Machine-learning estimates, not calculations

* LiTaO3 (R3c), Pt migration by the interstitial mechanism, rhombohedral, charge +1: estimated DFT-r2SCAN migration barrier 1.62 eV
* GaN (P63mc), Mn migration by the interstitial mechanism, wurtzite, charge +3: ML-DFT-r2SCAN migration barrier 1.29 eV